Properties predicted by machine learning for known or invented materials (not calculations)

compound  symmetry  functional  remark  result
amorphous aluminum silicon oxynitride (Si/(Al+Si) = 0.37, N/(N+O) = 0.34)  -  ML-HSE06 hybrid DFT  a learned potential made the glass  predicted gap with tail states 4.3 eV
interface between MgIr2 and H-terminated diamond(001)  -  ML-r²SCAN with HSE06 band edges  this method failed a lab check  electron barrier 4.3 eV
Ni3Mn2W(PO4)6  P1  ML-r²SCAN+U  -  mean electron effective mass 5 m_e
(100)-oriented AcNiAl surface  P213  ML-r²SCAN+rVV10  -  work function 3.2 eV